Machine-learning estimates, not calculations

Calculations on PbS(110) (Fm-3m)/InAs(100) (F-43m) with ML-predicted r2SCAN+rVV10 yield a work of separation of 0.75 J/m².
Calculations on I4/mmm MoSi2(001) on Fm-3m ScN(100) with ML-predicted r2SCAN+rVV10 (remark: this method failed a lab check: work of separation) yield a work of separation of 3.22 J/m².
With ML-predicted r2SCAN+rVV10, we obtain for CuAl2-structured Mo2B(101) with a Zr(0001) overlayer (remark: this method has passed no lab check, and failed one on pairs that react) a work of separation of 4.75 J/m².
Calculations on ScGe(010) (Cmcm)/SrTiO3(100) (Pm-3m) with ML-predicted r2SCAN+rVV10 (remark: this method failed a lab check: work of separation) yield a work of separation of 2.5 J/m².